ML estimates for possibly hypothetical materials

the junction between β-AlGa0.75In0.25O3 and β-AlGa0.5In0.5O3, (001) orientation, at the in-plane lattice constant of β-Al0.75Ga1.25O3 was studied in an ML model of a dielectric-dependent hybrid+SOC (remark: this method failed a lab check), where its valence band offset ΔE_v (positive if lower in the second layer) equals -0.23 eV.